Calculated results with some random noise added

According to approximate hybrid DFT (HSE06), the (Si_Ga + Sn_Ga) complex in IGZO in No. 10 (chemically ordered alloy) has an association energy (positive if bound) for (Si_Ga-Sn_Ga)[2+] formed from Si_Ga[+] + Sn_Ga[+] of -0.2 eV. According to approximate hybrid DFT (HSE06), Hf on Ge's site next to P on Ge's site in α-quartz GeO2 in P3121 (remark: the host may rearrange around Hf_Ge–P_Ge(-1); the host may rearrange around P_Ge(-1)) has an association energy (positive if bound) for (Hf_Ge-P_Ge)[−] formed from Hf_Ge[0] + P_Ge[−] of 0.82 eV. At the approximate hybrid DFT (HSE06) level, Ga on Al's site next to Si on Al's site in α-Al2O3 in R-3c shows an association energy (positive if bound) for neutral pair from neutral constituents of 1.07 eV. At the approximate hybrid DFT (HSE06) level, the (Ca_Zr + Sr_Zr) complex in baddeleyite (zirconia) (remark: the host may rearrange around Ca_Zr–Sr_Zr(+1); a lower state of Ca_Zr–Sr_Zr(+1) may be missing; the host may rearrange around Ca_Zr–Sr_Zr(0)) shows a (+/0) CTL above the VBM of 0.61 eV.